HfNi5Pt6 in Cmmm; ML-r²SCAN; formation enthalpy -0.39 eV atom⁻¹
Bi2Te3 in R-3m, Br_{Te} center; ML-r2SCAN+rVV10 with HSE06 band edges (remark: further charges may be stable); (0/+) defect level above the top of the valence band 0.79 eV
O4PdSb2 in P42/mbc, (110) face; ML-r2SCAN+U+rVV10; surface energy 0.42 J m-2
Pt7Si2Zn in I4/mmm, (103) face; ML-r²SCAN; E_vac − EF 5.04 eV
melt-quenched amorphous 53TiO2-47ZrO2 (mol%); ML-r2SCAN with HSE06's shift (remark: a learned potential made the glass; this method failed a lab check); predicted optical gap E_opt from Tauc extrapolation 4.19 eV
melt-quenched amorphous Ge52Te31Se17; ML-r2SCAN+D3 (remark: a learned potential made the glass); predicted band gap excluding tail states 1.10 eV
O6RuSbSn in P42nm; ML-r²SCAN; formation enthalpy -1.50 eV atom⁻¹
Sc2AuGa8 in P4/mmm, Ga migration by the interstitial mechanism, path: the easiest; ML-r2SCAN on a learned potential's paths; migration barrier 0.28 eV